Provenance: each value below was estimated by a machine-learned model emulating the named method, and none was calculated or measured. Some random noise has been added.

The estimated DFT-HSE06 prediction for the neutral-interstitial binding energy of the complex formed when the Mo interstitial joins a monovacancy with three Al substituted in its first shell in diamond-cubic Ge (Fd-3m) is 2.16 eV.
We report the estimated DFT-r2SCAN relaxed work of separation (impurity left on the energetically preferred surface) for W(110) in contact with ZrN(001) (rock salt type) across an interface containing C at an areal density of 9.5 nm^-2 (remark: not checked against measurements) as 2.2 J m⁻².
Next is an interface between W and SiGe(100) containing the Ni interstitial (remark: an idealized interface), where estimated DFT-r2SCAN puts the interfacial segregation energy (energy at the preferred interface site, taking the semiconductor interior as zero) at -2.6 eV.
If estimated DFT-HSE06 is used for a monovacancy with two Se substituted in its first shell in diamond cubic Si (Fd-3m) after capturing the Ag interstitial (remark: all defects neutral), the resulting interstitial-to-cluster binding energy is about 3.5 eV.
As for Zn_Ga–N_i in GaSb, the binding energy (positive if they attract) (between neutral defects) with estimated DFT-HSE06 comes out at about 0.8 eV.
Going by estimated DFT-r2SCAN, the interface segregation energy for the Pt/Si(100) heterointerface hosting B on the Si sublattice (remark: an idealized interface) should be -0.8 eV.
The binding energy (positive if they attract) (between neutral defects) that estimated DFT-HSE06 assigns to an Ag–N defect pair (Ag_{Ge}–N_{i}) in diamond-cubic germanium (Fd-3m) is 0.9 eV.
